Machine-learning estimates, not calculations

surrogate r2SCAN run on Y3Al5O12 (Ia-3d), substitutional As on the O sublattice diffusing with a O vacancy carrying total charge -1, garnet finished: diffusion barrier = 3.66 eV
ML-HSE06 run on zinc-blende CdTe, Be occupying one Cd site in the first coordination shell of one Ag atom in place of a host Cd atom finished: binding energy (positive if they attract) (Ag_Cd(-1) + Be_Cd(0) → Ag_Cd–Be_Cd(-1)) = 0.05 eV
ML-predicted HSE run on 4H-SiC, Cr in an interstitial position paired with vanadium in an interstitial position finished: association energy (Cr_i[+1] + vanadium_i[+1] ⇌ (Cr_i-vanadium_i)[+2], > 0 is attractive) = 0.82 eV
surrogate r2SCAN run on wurtzite AlN, Ta_i [+3] finished: migration enthalpy = 1.85 eV